Output of a DFT surrogate

We ran ML-HSE06 hybrid DFT on Sc₂PH₃ (R3̄m) and found that its predicted E_gap is 0.00 eV.